Machine-learning estimates (not calculations)

We ran ML-r2SCAN on CaLaGa3S7 in P21 and found that its maximum effective transverse piezoelectric coefficient e31,f is 0.58 C m⁻².
When cubic TaYSr2O6 in Fm-3m (T/K = 300) is calculated with ML-r2SCAN, the percent 4-phonon contribution to τ⁻¹ of heat-carrying phonons is 31.4.
We ran ML-r2SCAN on monoclinic TaTi5N6 in C2/m and found that its bare intraband plasma frequency ħω_p is 7.72 eV.
We ran ML-r2SCAN+rVV10 on triclinic Sn3Ho2La5Cs4Fr6Te20 in P-1 (remark: 4f levels left out) and found that its estimated Eg^dir (with SOC) is 0.59 eV.
When monoclinic RhMg2Si2 in C2/m is calculated with ML-r2SCAN, the CIE L* is 74.6.
We ran ML-r2SCAN+rVV10 on cubic AgHf2BrF8 in Pa-3 (T/K = 300) and found that its lattice thermal conductivity is 1.29 W/m-K.
We ran ML-r2SCAN on tetragonal AgCo2Ni2 in P4/mbm and found that its interband imaginary permittivity ε″ at 2 eV is 20.2.
We ran ML-r2SCAN+rVV10 and r2SCAN on hexagonal Rb2S2 in P-62m and found that its maximum thickness-mode electromechanical coupling coefficient k_t² is 0.21 %.
When ZnSe0.0625Te0.9375/In0.75Al0.25As0.75Sb0.25 on ZnSe0.0625Te0.9375(110) is calculated with ML-HSE06+SOC, the estimated band gap Eg of ZnSe0.0625Te0.9375 is 1.94 eV.
We ran ML-r2SCAN on hexagonal Sn6V6Hf in P6/mmm and found that its lowest of the three principal unscreened plasma energies is 2.07 eV.
When a Be antisite on the Sn site in rhombohedral SnBeO3 in R3c is calculated with ML-DD-RSH-CAM (remark: further charges may be stable), the transition level ε(0/-) measured down from the CBM is 3.25 eV.
When orthorhombic Ba4TeSe3 in Pmmm is calculated with ML-r2SCAN+rVV10, the estimated Eg^dir (with SOC) is 1.96 eV.
When FeHf2O5 in Cmcm is calculated with ML-r2SCAN+U, the average speed of sound is 3.11 km/s.
We ran ML-r2SCAN+rVV10 shifted to the HSE06 gap on monoclinic PuCs3Cl6 in C2/m and found that its estimated energy difference ΔE (absorption onset minus band gap) is 2.068 eV.
We ran ML-r2SCAN shifted to the HSE06 gap+SOC on LiIrS2 in I-42d and found that its optical birefringence (λ → ∞) is 0.137.
We ran ML-r2SCAN shifted to the HSE06 gap on rhombohedral Nb4Ti4Sr3O21 in R-3 and found that its limiting efficiency of a 0.5-micrometre-thick solar cell based on the direct absorption spectrum is 0.1 %.
When triclinic MgP4O6Br10 in P-1 is calculated with ML-r2SCAN+rVV10 shifted to the HSE06 gap, the real refractive index (589 nm) is 1.82.
When orthorhombic Sc3SbP in Pmmn is calculated with ML-r2SCAN, the V/N is 21.7 Å³ per atom.
When monoclinic Ga2Te3PdSe6 in C2/m is calculated with ML-r2SCAN+rVV10, the elastic anisotropy (universal index) is 4.5.
When tetragonal Th4Mn3Pd11La2Te10 in I4/mmm is calculated with ML-r2SCAN, the net spin moment is 0.000 Bohr magnetons per atom.
We ran ML-r2SCAN on tetragonal Ir2AgTaCa in I-4m2 and found that its R(650 nm) is 45.1 %.
We ran ML-r2SCAN+rVV10 shifted to the HSE06 gap on P6H5N2Cl in P-1 and found that its optical birefringence (λ → ∞) is 0.225.
When the LuIr2(100) (Fd-3m)/W5Si3(100) (I4/mcm) interface, lattice match 3 is calculated with ML-r2SCAN+rVV10, the minimum distance across the interface d_min is 2.38 Å.
When a Ti2AlN(0001) (P6_3/mmc) contact to MgSiAs2(110) (I-42d) is calculated with ML-r2SCAN+rVV10 with HSE06 band edges (remark: this method failed a lab check), the p-type barrier height is 1.28 eV.
We ran ML-r2SCAN on orthorhombic InY4Gd3S6 in Cmmm and found that its interband imaginary permittivity ε″ at 2 eV is 7.9.
We ran ML-r2SCAN shifted to the HSE06 gap on monoclinic BiNaB5O9 in P2_1/c and found that its photon energy at which the direct absorption coefficient reaches 10 μm⁻¹ is 4.36 eV.
We ran ML-r2SCAN on Yb5Nb6Mo4Se30 in Aea2 and found that its mass per unit volume is 6.32 g/cm³.
We ran ML-r2SCAN shifted to the HSE06 gap on M-TaSmO4 and found that its photon energy at which the direct absorption coefficient reaches 1 μm⁻¹ is 6.02 eV.
When monoclinic BaPtCr2O8 in C2/m is calculated with ML-r2SCAN, the c-axis hole effective mass is 4.1 m₀.
We ran ML-r2SCAN on orthorhombic InAg2BaGe in Imm2 and found that its (ρλ)_max (worst transport axis) is 26.7 ×10⁻¹⁶ Ω m².
We ran ML-r2SCAN+rVV10 on tetragonal BiTl2Cl5 in I4mm and found that its VB1–VB2 splitting is 0.212 eV.
When orthorhombic Au5Ga6Pd in Immm is calculated with ML-r2SCAN, the volume-specific absorption cross-section σ_abs/V of a small sphere in H₂O (700–1350 nm) is 2.39 μm²/μm³.